Surrogate-model predictions

With ML-r2SCAN, we obtain for C on interstitial sites carrying total charge 0 in orthorhombic Si2N2O a migration enthalpy of 1.98 eV.
With ML-predicted HSE06, we obtain for N_C–V_C pair [+1] in SiC in P63mc (4H) an energy barrier for diffusion (excluding formation) of 4.1 eV.
With ML-estimated r2SCAN, we obtain for Nb migration by the vacancy mechanism in CaF2 in Fm-3m (fluorite-type, on Ca's site, paired with a vacancy of Ca, charge -2) a kinetic barrier to long-range diffusion of 2.42 eV.
Calculations on vacancy-mediated Fe diffusion in SnO2 in P42/mnm (rutile, on Sn's site, paired with a vacancy of Sn, charge -3) with ML-predicted r2SCAN yield a migration barrier of 2.82 eV.
Calculations on Br_Ru + V_Ru complex in Ru (hcp) with ML-r2SCAN yield a migration barrier of 1.94 eV.
Calculations on Sr migration by the interstitial mechanism in GeO2 in P3121 (α-quartz, charge +2) with estimated r2SCAN yield a migration barrier of 0.36 eV.
Calculations on S_int in the +1 charge state in Si3N4 in P63/m (β-phase) with ML-r2SCAN yield a kinetic barrier to long-range diffusion of 0.8 eV.
Calculations on N migration by the interstitial mechanism in HfO2 in P21/c (monoclinic, charge -3) with surrogate r2SCAN yield an activation energy for migration of 2.29 eV.
Calculations on the S interstitial carrying total charge -2 in InP (zinc-blende) with ML-HSE06 yield a diffusion barrier of 1.15 eV.
With surrogate r2SCAN, we obtain for Mo in interstitial configuration with charge +3 in ZnS (zinc-blende) a rate-limiting migration barrier of 1.42 eV.
Calculations on mobile interstitial Ru carrying total charge +1 in In0.5Ga0.5As, with In and Ga in alternate (001) planes (the real alloy is mostly random) with ML-predicted r2SCAN yield an activation energy for migration of 0.55 eV.
Calculations on N_F + V_F complex, q = -1 in YF3 (orthorhombic) with ML-predicted HSE06 yield an energy barrier for diffusion (excluding formation) of 0.88 eV.
Calculations on interstitially diffusing In, q = +3 in ZrSiO4 in I41/amd (zircon-type) with estimated r2SCAN yield a migration enthalpy of 0.37 eV.
Calculations on the H interstitial, q = -1 in α-quartz SiO2 with ML-predicted r2SCAN yield an energy barrier for diffusion (excluding formation) of 0.74 eV.
With surrogate r2SCAN, we obtain for Co_i in charge state 0 in LiTaO3 (rhombohedral) a migration enthalpy of 0.84 eV.
Calculations on helium migration by the interstitial mechanism in ZrO2 in P42/nmc (tetragonal, charge 0) with estimated HSE06 yield a migration barrier of 1.22 eV.
With surrogate r2SCAN, we obtain for vacancy-mediated Pd diffusion in Si in Fd-3m (diamond-cubic, on Si's site, paired with a vacancy of Si, charge -2) an energy barrier for diffusion (excluding formation) of 1.44 eV.
With ML-r2SCAN, we obtain for Al migration by the vacancy mechanism in NiSi in Pnma (orthorhombic, on Si's site, paired with a vacancy of Si) a rate-limiting migration barrier of 1.61 eV.
With estimated r2SCAN, we obtain for the Si interstitial [-2] in HfZrO4 in Pc (ordered ferroelectric) a kinetic barrier to long-range diffusion of 0.96 eV.
With ML-predicted HSE06, we obtain for O on interstitial sites in charge state +2 in AlN (wurtzite) a migration barrier of 2.39 eV.
Calculations on vacancy-mediated Hf diffusion in W in Im-3m (bcc, on W's site, paired with a vacancy of W) with ML-estimated r2SCAN yield a rate-limiting migration barrier of 2.03 eV.
With ML-predicted r2SCAN, we obtain for the 0 state of Cr on interstitial sites in SiGe (ordered zinc-blende) a long-range migration barrier of 0.8 eV.
Calculations on substitutional Sr on the Mg sublattice diffusing with a Mg vacancy in the -2 charge state in MgO (rock-salt) with ML-predicted r2SCAN yield a hopping barrier for long-range diffusion of 2.53 eV.